Approximate values from a learned model for materials that may not exist (not calculations).

[ML-r²SCAN+rVV10 shifted to the HSE06 gap] monoclinic Ge₉H₁₂N₄O₂S in C2/m: E_onset (direct absorption, α = 1/μm) = 3.3 eV
[ML-r²SCAN+rVV10 shifted to the HSE06 gap] monoclinic BeZr₄Mg₃Se₁₂ in Cc: E_onset (direct absorption, α = 1/μm) = 1.9 eV